# Estimates from a network trained on simulations for possibly hypothetical materials (not first-principles results)

We ran ML-r2SCAN+rVV10 with HSE06 band edges on the zinc selenide (110) [F-43m]/sodium phosphide (0001) [P6_3/mmc] interface and found that its ΔEv (ZnSe relative to Na3P) is -1.36 eV. When hexagonal In9Ir2Sr [#191] is calculated with ML-r2SCAN meta-GGA, the predicted E_gap is 0.00 eV. When triclinic In2O5P [#2] is calculated with ML-r2SCAN meta-GGA, the predicted E_gap is 2.65 eV. We ran ML-HSE06 hybrid DFT on tetragonal ordered TlAl0.5Ga0.5Te2 [#125] and found that its predicted E_gap is 0.97 eV. When hexagonal IrMn2P [#182] is calculated with ML-r2SCAN meta-GGA, the bulk modulus is 145 GPa. When cubic TbCu2Si [#225] is calculated with ML-r2SCAN meta-GGA (remark: without LO-TO splitting), the highest Γ-point phonon frequency is 228 cm⁻¹. We ran ML-r2SCAN+U on the (110) facet of tetragonal VMnMg14O16 [#123] (from the bulk band edges) and found that its VBM depth below vacuum is 2.64 eV. When the (201) facet of tetragonal Co3SmGe [#129] is calculated with ML-r2SCAN meta-GGA, the work function is 3.86 eV. When VNi2 on Ge(110) is calculated with ML-r2SCAN with HSE06 band edges (remark: this method failed a lab check), the n-SBH is 0.53 eV. We ran ML-r2SCAN meta-GGA on the (010) surface of SrAg2GeS4 [Ima2] (from the bulk band edges) and found that its VBM depth below vacuum is 5.03 eV. When the (001) surface of Co2SnTeSe2 [Imm2] is calculated with ML-r2SCAN meta-GGA, the ΔE_H* (r2SCAN) is -0.02 eV. When orthorhombic ordered Ge0.875Si0.125O2 [#71] (temperature: 300) is calculated with ML-r2SCAN meta-GGA, the average lattice thermal conductivity κL at 300 K without isotope scattering (Boltzmann transport equation, r2SCAN) is 33 W/mK.